# Properties predicted by machine learning

ML-r2SCAN shifted to the HSE06 gap gives Ti2HfSr3F18 (R-3m) a refractive index at 589 nm (across c) of 1.56.
ML-r2SCAN shifted to the HSE06 gap + spin-orbit coupling gives ordered BiTeBr0.5Cl0.5 (P3m1) a refractive index at 589 nm (across c) of 3.95.
ML-r2SCAN shifted to the HSE06 gap gives NaAsP2O8 (P-3) a refractive index at 589 nm (across c) of 1.67.
ML-r2SCAN shifted to the HSE06 gap gives Sc4Sr3O9 (R3) a refractive index at 589 nm (across c) of 1.99.
ML-r2SCAN shifted to the HSE06 gap gives Hf7YCa3O18 (P63/mmc) a refractive index at 589 nm (across c) of 2.15.
ML-r2SCAN shifted to the HSE06 gap gives BiGaV3IO13 (P3m1) a refractive index at 589 nm (across c) of 2.29.
ML-r2SCAN shifted to the HSE06 gap gives ordered Ba2.25Sr0.75La2Ti3O12 (P-62m) a refractive index at 589 nm (across c) of 2.19.
ML-r2SCAN shifted to the HSE06 gap gives Ag6CsAsO6 (P312) a refractive index at 589 nm (across c) of 2.39.
ML-r2SCAN+rVV10 shifted to the HSE06 gap predicts that CsIBr (I4/mmm) has a refractive index at 589 nm (across c) of 1.72.
ML-r2SCAN+rVV10 shifted to the HSE06 gap gives Rb3H2Cl (P-3m1) a refractive index at 589 nm (across c) of 1.62.
ML-r2SCAN shifted to the HSE06 gap gives ZrRh2Sr4O9 (P321) a refractive index at 589 nm (across c) of 2.04.
ML-r2SCAN shifted to the HSE06 gap gives Tl2HfAs2O8 (P-3) a refractive index at 589 nm (across c) of 1.88.
ML-r2SCAN shifted to the HSE06 gap predicts that Ba3Na2Sr4Sn4 (I-4m2) has a refractive index at 589 nm (across c) of 3.67.
ML-r2SCAN shifted to the HSE06 gap predicts that Rb2MnFeCl6 (P-3m1) has a refractive index at 589 nm (across c) of 1.74.
ML-r2SCAN+rVV10 shifted to the HSE06 gap gives RbGdMgBr6 (P-31c) a refractive index at 589 nm (across c) of 1.73.
ML-r2SCAN shifted to the HSE06 gap predicts that HfAl2Sr3O8 (P-3m1) has a refractive index at 589 nm (across c) of 1.81.
ML-r2SCAN shifted to the HSE06 gap gives Cs2UHgF8 (P-3m1) a refractive index at 589 nm (across c) of 1.54.
ML-r2SCAN shifted to the HSE06 gap predicts that Ba3Ca4Ge4IrO23 (I-4) has a refractive index at 589 nm (across c) of 2.25.
ML-r2SCAN shifted to the HSE06 gap predicts that KLiS (P63/mmc) has a refractive index at 589 nm (across c) of 1.94.
ML-r2SCAN+rVV10 shifted to the HSE06 gap gives PtRbCsH2 (R3m) a refractive index at 589 nm (across c) of 2.10.
ML-r2SCAN shifted to the HSE06 gap gives ZrAg4Se4 (I-42m) a refractive index at 589 nm (across c) of 2.90.
ML-r2SCAN+U shifted to the HSE06 gap predicts that TiCrPO6 (P-31c) has a refractive index at 589 nm (across c) of 2.26.
ML-r2SCAN shifted to the HSE06 gap gives Mo2InRbO8 (P-3m1) a refractive index at 589 nm (across c) of 1.81.
ML-r2SCAN shifted to the HSE06 gap gives Sn2Te3O12 (R-3) a refractive index at 589 nm (across c) of 2.01.
ML-r2SCAN shifted to the HSE06 gap gives ZnCaAsH (P3m1) a refractive index at 589 nm (across c) of 3.38.
ML-r2SCAN shifted to the HSE06 gap predicts that Nb2Hf2La2Ba3O15 (P-3m1) has a refractive index at 589 nm (across c) of 2.16.
ML-r2SCAN shifted to the HSE06 gap gives LiYO2 (P63/mmc) a refractive index at 589 nm (across c) of 1.84.
ML-r2SCAN+rVV10 shifted to the HSE06 gap predicts that Na2BiSbSe4 (I-4m2) has a refractive index at 589 nm (across c) of 3.70.
ML-r2SCAN+rVV10 shifted to the HSE06 gap gives Ba2PCl (R-3m) a refractive index at 589 nm (across c) of 2.67.
ML-r2SCAN shifted to the HSE06 gap gives AgScSe2O8 (R-3) a refractive index at 589 nm (across c) of 1.85.
ML-r2SCAN shifted to the HSE06 gap gives V2InRb3O8 (P-3m1) a refractive index at 589 nm (across c) of 1.88.
ML-r2SCAN shifted to the HSE06 gap predicts that Sr3ZnPtO6 (R-3c) has a refractive index at 589 nm (across c) of 2.05.